Estimates for ideal, clean interfaces

{"compound": "MoC(10-10) (P-6m2)/ZrN(100) (Fm-3m)", "method": "ML-predicted r2SCAN+rVV10", "ideal work of separation [J m⁻²]": 3.2}
{"compound": "Sc(0001) in contact with olivine-structured BeAl2O4(101)", "method": "ML-predicted r2SCAN+rVV10", "remark": "this method failed a lab check: a work of adhesion's change between two substrates", "ideal work of separation [J m⁻²]": 2.3}
{"compound": "Cr3C(010) (Pnma)/Ag3Sn(100) (Pmmn)", "method": "ML-predicted r2SCAN+rVV10", "ideal work of separation [J m⁻²]": 3.4}
{"compound": "P-3m1 CaMg2Sb2(0001) on P4/nmm AgLaOS(102)", "method": "ML-predicted r2SCAN+rVV10", "ideal work of separation [J m⁻²]": 0.9}
{"compound": "Tl(10-10) (P63/mmc)/PdGe(011) (Pnma)", "method": "ML-predicted r2SCAN+rVV10", "ideal work of separation [J m⁻²]": 1.4}
{"compound": "Ge(110) (Fd-3m)/LaScO3(100) (Pnma)", "method": "ML-predicted r2SCAN+rVV10", "ideal work of separation [J m⁻²]": 1.4}
{"compound": "FeNi3(111) (Pm-3m)/ZnGeO3(0001) (R-3)", "method": "ML-predicted r2SCAN+rVV10", "remark": "this method failed a lab check: work of separation", "ideal work of separation [J m⁻²]": 1.3}
{"compound": "ZrIr3(100) (Pm-3m)/PtP2(110) (Pa-3)", "method": "ML-predicted r2SCAN+rVV10", "remark": "this method failed a lab check: work of separation", "ideal work of separation [J m⁻²]": 4.2}
{"compound": "MnPt(101) (P4/mmm)/RbNdSe2(10-14) (R-3m)", "method": "ML-predicted r2SCAN+rVV10", "remark": "this method failed a lab check: work of separation", "ideal work of separation [J m⁻²]": 1.1}
{"compound": "TaO2(110) (P42/mnm)/ScGe(111) (Cmcm)", "method": "ML-predicted r2SCAN+rVV10", "ideal work of separation [J m⁻²]": 1.3}
{"compound": "CaAg(001) (Cmcm)/Ca3WO6(010) (P21/c)", "method": "ML-predicted r2SCAN+rVV10", "remark": "this method failed a lab check: work of separation", "ideal work of separation [J m⁻²]": 1.6}
{"compound": "Hf2S(0001) (P63/mmc)/TiSb2(101) (I4/mcm)", "method": "ML-predicted r2SCAN+rVV10", "ideal work of separation [J m⁻²]": 3.1}
{"compound": "HoNiSb(110) (F-43m)/Cu2HgSiTe4(103) (I-42m)", "method": "ML-predicted r2SCAN+rVV10", "ideal work of separation [J m⁻²]": 1.2}
{"compound": "Mg2PN3(100) (Cmc21)/NaRhO2(0001) (R-3m)", "method": "ML-predicted r2SCAN+rVV10", "ideal work of separation [J m⁻²]": 1}
{"compound": "Mo3Ga(111) (Pm-3n)/Pt6Si5(001) (P21/m)", "method": "ML-predicted r2SCAN+rVV10", "ideal work of separation [J m⁻²]": 4.4}
{"compound": "W(100) (Im-3m)/SrNb4O6(001) (P4/mmm)", "method": "ML-predicted r2SCAN+rVV10", "ideal work of separation [J m⁻²]": 2.4}
{"compound": "LaH2(111) (Fm-3m)/MgO(100) (Fm-3m)", "method": "ML-predicted r2SCAN+rVV10", "remark": "this method failed a lab check: work of separation", "ideal work of separation [J m⁻²]": 0.4}
{"compound": "Bi(01-12) (R-3m)/RuB2(110) (Pmmn)", "method": "ML-predicted r2SCAN+rVV10", "ideal work of separation [J m⁻²]": 1.7}
{"compound": "Ti2O(0001) (P-3m1)/Ba3V2O8(0001) (R-3m)", "method": "ML-predicted r2SCAN+rVV10", "remark": "this method failed a lab check: work of separation", "ideal work of separation [J m⁻²]": 0.5}
{"compound": "CaAgAs(10-10) (P-62m)/KInTe2(100) (I4/mcm)", "method": "ML-predicted r2SCAN+rVV10", "ideal work of separation [J m⁻²]": 0.8}
{"compound": "Au(111) (Fm-3m)/MgGeP2(101) (I-42d)", "method": "ML-predicted r2SCAN+rVV10", "remark": "this method failed a lab check: work of separation", "ideal work of separation [J m⁻²]": 1.5}
{"compound": "HfS2(0001) (P-3m1)/PbF2(111) (Fm-3m)", "method": "ML-predicted r2SCAN+rVV10", "ideal work of separation [J m⁻²]": 0.3}
{"compound": "MoO2(101) (P42/mnm)/FeNi3(110) (Pm-3m)", "method": "ML-predicted r2SCAN+rVV10", "ideal work of separation [J m⁻²]": 2.6}
{"compound": "Li(100) (Im-3m)/TaMoN(001) (P4/nmm)", "method": "ML-predicted r2SCAN+rVV10", "ideal work of separation [J m⁻²]": 1.5}
{"compound": "AlInP2(100) (P-4m2) [zincblende (110)]/Tb2O2Te(103) (I4/mmm)", "method": "ML-predicted r2SCAN+rVV10", "ideal work of separation [J m⁻²]": 1}
{"compound": "LaB6(111) (Pm-3m)/NdMg2(111) (Fd-3m)", "method": "ML-predicted r2SCAN+rVV10", "ideal work of separation [J m⁻²]": 2.2}
{"compound": "Sn(110) (I41/amd)/V3B4(112) (Immm)", "method": "ML-predicted r2SCAN+rVV10", "ideal work of separation [J m⁻²]": 2.1}
{"compound": "ErSb(100) (Fm-3m)/NdGa2(10-11) (P6/mmm)", "method": "ML-predicted r2SCAN+rVV10", "ideal work of separation [J m⁻²]": 1.4}
{"compound": "Fm-3m Fe3Si(111) on Pm-3m FeCo(110)", "method": "ML-predicted r2SCAN+rVV10", "ideal work of separation [J m⁻²]": 4.2}
{"compound": "Pt3Si(10-1) (C2/m)/CuGaS2(101) (I-42d)", "method": "ML-predicted r2SCAN+rVV10", "remark": "this method failed a lab check: work of separation", "ideal work of separation [J m⁻²]": 1.4}
{"compound": "Zr(10-10) (P63/mmc)/LaMg2(111) (Fd-3m)", "method": "ML-predicted r2SCAN+rVV10", "ideal work of separation [J m⁻²]": 2.5}
{"compound": "RuSb2(101) (Pnnm)/ScN(100) (Fm-3m)", "method": "ML-predicted r2SCAN+rVV10", "ideal work of separation [J m⁻²]": 0.9}